ML-r²SCAN shifted to the HSE06 gap + spin-orbit coupling predicts that monoclinic BiMgO₅As in P2₁/c has an efficiency of an ideal solar cell 0.5 μm thick by direct absorption of 0.0 %.

ML-r²SCAN+rVV10 shifted to the HSE06 gap predicts that tetragonal BeGe₂P₂ in P4̄ has an estimated onset above band gap of 0.930 eV.